Calculated results with some random noise added

SnO (space group P4/nmm), Ta migration by the interstitial mechanism, tetragonal, charge +3 / approximate r2SCAN (remark: r2SCAN's barrier changed by +0.70 eV from the smaller supercell to the larger, so it may not be converged in the cell's size) / kinetic barrier to long-range diffusion (within the (0 0 1) plane) 1.6 eV
C (space group Fd-3m), La_i in charge state +3, diamond-cubic / approximate r2SCAN (remark: In r2SCAN, with 2 unpaired electrons, a form that isn't compact lies up to 1.6 eV below the one that the barrier counts from) / rate-limiting migration barrier (in all three dimensions) 3.07 eV